ML estimates for known or invented materials (not calculations)

trigonal PrGdF6 (P321, no. 150) by ML-r²SCAN, of the electrons alone, at long wavelengths → birefringence 0.026
rhombohedral KYO2 (R-3m, no. 166) by ML-r²SCAN+rVV10 and HSE06 → birefringence 0.129